Calculated results with some random noise added

bulk 2H-MoS2, diffusing Co interstitials carrying total charge +1, unpaired electrons: 2 by approximate HSE06 -> kinetic barrier to long-range diffusion (within the (0 0 1) plane) 0.61 eV
TiSi2 (Fddd), B hopping via vacancies, C54, on Si's site, paired with a vacancy of Si by approximate r2SCAN -> hopping barrier for long-range diffusion (along [1 1 0]) 0.98 eV